YPSnS3 (P-1) / ML-hybrid DFT (HSE06) / predicted least direct gap: 1.92 eV
Ca3Co2Cu5O11 (Fd-3m, no. 227) / ML-r²SCAN+U / predicted least direct gap: 0.95 eV
Pb2Si3O8 (C2/m, no. 12) / ML-r²SCAN+U+rVV10 / predicted least direct gap: 3.50 eV
ordered Ra2Sn0.5Ge0.5S4 (P2, no. 3) / ML-hybrid DFT (HSE06) / predicted least direct gap: 3.22 eV
RbSb3Au2S9 (P2_1/c, no. 14) / ML-r²SCAN+rVV10 / predicted least direct gap: 1.44 eV
Ba3Li4Al3Si3O18F (P2_1, no. 4) / ML-DFT (r2SCAN) / predicted least direct gap: 3.98 eV
MnNb4N12 (P2_1, no. 4) / ML-hybrid DFT (HSE06) / predicted least direct gap: 1.24 eV
CuAlS2P4 (I-4, no. 82) / ML-DFT (r2SCAN) / predicted least direct gap: 1.42 eV
MgSb2Te4 (C2/m, no. 12) / ML-r²SCAN+rVV10 / predicted least direct gap: 0.86 eV
C8H3BrS3 (P2_1/c, no. 14) / ML-r²SCAN+rVV10 / predicted least direct gap: 2.38 eV
As2AlTe2BrI4 (C2/c, no. 15) / ML-r²SCAN+rVV10 / predicted least direct gap: 1.19 eV
Cs2BiSi (C2, no. 5) / ML-r²SCAN+rVV10 / predicted least direct gap: 0.94 eV
Ni(ClO3)2 (P2_1, no. 4) / ML-hybrid DFT (HSE06) / predicted least direct gap: 5.33 eV
Mn2ZrO6 (P1) / ML-r²SCAN+U / predicted least direct gap: 1.84 eV
CaAg2GeSeS3 (P1, no. 1) / ML-hybrid DFT (HSE06) / predicted least direct gap: 1.62 eV
ScAlMo3H14N2F5 (Pm) / ML-hybrid DFT (HSE06) / predicted least direct gap: 2.05 eV